Surrogate-model predictions

Compound & Symmetry & Case & Method & Complex binding energy, Ga_Ge(-1) + O_i(0) → Ga_Ge–O_i(-1) [eV] \\
\hline
diamond-cubic Ge & Fd-3m & Ga on Ge's site next to interstitial O & ML-HSE06 & 0.12 \\